Estimated by a model fitted to DFT

| formula | symmetry | system | functional | result |
|---|---|---|---|---|
| bixbyite diindium trioxide | Ia-3 | C_In-Si_In pair | ML-predicted HSE06 | complex binding energy (C_In^1+ + Si_In^1+ -> (C_In-Si_In)^2+, energy cost of separating the pair) 0.82 eV |
| beta-gallium sesquioxide | C2/m | Ge_Ga-Ga_i pair | estimated HSE06 | complex binding energy (Fermi energy at the conduction band edge, energy cost of separating the pair) 0.22 eV |